crystal & space group & case & theory & remark & result \\
\hline
Na$_{4}$MnVO$_{6}$ & Cmc2$_{1}$ & - & ML-r2SCAN+U & - & E$_{form}$ -2.18 eV per atom \\
Amm2 BaTiO3(100) on P21/c ZrO2(11-1), fit 2 & - & - & ML-r2SCAN+rVV10 with HSE06 band edges & - & barrier height for holes going from BaTiO$_{3}$ to ZrO$_{2}$ 0.20 eV \\
NaAsS2 & R-3 & Na vacancy & ML-r2SCAN with HSE06 band edges & further charges may be stable & transition level ε(0/1-) measured from the VBM 0.76 eV \\
amorphous Ge19Te34S47 & - & - & ML-r2SCAN with HSE06's shift & a learned potential made the glass; this method failed a lab check & estimated Tauc-plot optical bandgap 1.06 eV \\
hafnium-silicon-tellurium-sulfur glass (16 at.% Hf, 16 at.% Si, 43 at.% Te and 25 at.% S) & - & - & ML-r2SCAN+rVV10 & a learned potential made the glass & formation energy per atom -0.51 eV per atom \\
tin-phosphorus-selenium glass (4 at.% Sn, 21 at.% P and 75 at.% Se) & - & - & ML-r2SCAN+rVV10 & a learned potential made the glass & material density 4.01 g/cc \\
BiCrO4 & P21/c & - & ML-r2SCAN meta-GGA & - & G-modulus 35.5 GPa \\
Lu(10$\bar{1}$0)/Ag$_{2}$O$_{3}$(010) Schottky contact & - & - & ML-r2SCAN+rVV10 with HSE06 band edges & this method failed a lab check & Schottky barrier height for electrons 0.33 eV \\
titanium-gallium-selenium-sulfur glass (18 at.% Ti, 16 at.% Ga, 44 at.% Se and 22 at.% S) & - & - & ML-r2SCAN+rVV10 & a learned potential made the glass & material density 4.09 g/cc \\
ML Sb$_{2}$Te$_{3}$ on a NiTe$_{2}$ electrode & - & - & ML-r2SCAN+rVV10 & - & W$_{ad}$ (unrelaxed) 0.31 J/m^2 \\
SrRuO$_{3}$(010)/NdGaO$_{3}$(001) Schottky contact & - & - & ML-r2SCAN+rVV10 with HSE06 band edges & this method failed a lab check; 4f levels left out & Schottky barrier height for electrons 3.10 eV \\
Cs$_{2}$KYH$_{6}$ & Fm$\bar{3}$m & - & ML-PBE0 & - & E$_{form}$ -0.31 eV per atom \\
GeW$_{7}$O$_{16}$ & P3$_{1}$21 & one germanium and one tungsten atom with their lattice sites swapped, charge: 0 & ML-r2SCAN meta-GGA & - & formation energy of a close antisite pair 3.02 eV \\
Ge$_{3}$Sb$_{2}$Te$_{3}$Se$_{2}$ glass & - & - & ML-r2SCAN with HSE06's shift & a learned potential made the glass; this method failed a lab check & estimated Tauc-plot optical bandgap 0.58 eV \\
Li$_{2}$Te(111)/PbS(110) stack & - & - & ML-r2SCAN+rVV10 with HSE06 band edges & - & barrier height for holes going from Li$_{2}$Te to PbS -0.46 eV \\
Y$_{6}$Mn$_{3}$Fe$_{2}$Te$_{4}$(100) surface & Imm2 & - & ML-r2SCAN meta-GGA & - & surface energy 0.88 J/m^2 \\
Y$_{13.9}$Si$_{12.3}$B$_{9.1}$Al$_{4.4}$O$_{49.4}$N$_{10.9}$ glass & - & - & ML-r2SCAN meta-GGA & a learned potential made the glass & zero-frequency dielectric constant 10.3 \\
NdSc$_{5}$Ba$_{6}$ & Cmmm & - & ML-r2SCAN meta-GGA & - & E$_{form}$ 0.17 eV per atom \\
fcc Cu & - & dilute limit of Zn doping & ML-r2SCAN meta-GGA & - & heat of solution ΔH$_{sol}$ from the pure element -0.26 eV \\
K$_{2}$SiPbAu$_{5}$S$_{8}$ & P2$_{1}$ & - & ML-r2SCAN meta-GGA & - & electron effective mass m* 1.02 m₀ \\
LaPd4Ga2 & I4/mmm & (001) surface & ML-r2SCAN meta-GGA & - & WF 3.99 eV \\
Aurivillius-phase BaBi$_{2}$Ta$_{2}$O$_{9}$(411) surface & I4/mmm & - & ML-r2SCAN meta-GGA & - & ionization potential (IP) 6.16 eV \\
InP/Hg$_{0.25}$Zn$_{0.5}$Cd$_{0.25}$S heterostructure on ZnSe(001) & - & - & ML-HSE06 + SOC & this method failed a lab check & barrier height for electrons going from InP to Hg$_{0.25}$Zn$_{0.5}$Cd$_{0.25}$S -0.27 eV \\
Ca2In2S5 & P-3m1 & - & ML-r2SCAN+rVV10 & without LO-TO splitting & highest phonon wavenumber at q = 0 (without LO–TO splitting) 393 1/cm \\
CsAcEuBiO$_{5}$ & Cc & - & ML-r2SCAN meta-GGA & - & E$_{form}$ -2.50 eV per atom \\
β-Al$_{1.5}$In$_{0.25}$Ga$_{0.25}$O$_{3}$/β-(Al$_{x}$Ga$_{1-x}$)$_{2}$O$_{3}$ (x = 0.375) heterostructure on β-Al$_{0.25}$In$_{0.25}$Ga$_{1.5}$O$_{3}$(010) & - & - & an ML model of a dielectric-dependent hybrid + SOC & this method failed a lab check & barrier height for electrons going from β-Al$_{1.5}$In$_{0.25}$Ga$_{0.25}$O$_{3}$ to β-Al$_{0.75}$Ga$_{1.25}$O$_{3}$ -0.21 eV \\
B$_{32.2}$Hf$_{13.2}$O$_{14.8}$N$_{39.9}$ glass & - & - & ML-r2SCAN+rVV10 & a learned potential made the glass & formation energy per atom -1.63 eV per atom \\
UFeAl$_{2}$ & Cmcm & - & ML-r2SCAN, quasi-harmonic to first order & - & α$_{V}$/3 at room temperature (r2SCAN) 10.9 ppm/°C \\
Cr$_{2}$Pt$_{2}$Cu$_{3}$ & C2/m & - & ML-r2SCAN meta-GGA & - & bare plasma frequency ω$_{pl}$ 2.62 eV \\
LuMoN$_{4}$(010) surface & C2/c & from the bulk band edges & ML-HSE06 hybrid DFT & - & ionization potential (IP) 5.42 eV \\
BaYAgSe$_{3}$(110) surface & Cmcm & from the bulk band edges & ML-r2SCAN+rVV10 & - & ionization potential (IP) 4.78 eV \\
CdInAsTe & P2$_{1}$ & - & ML-HSEsol & without LO-TO splitting & highest phonon wavenumber at q = 0 (without LO–TO splitting) 218 1/cm \\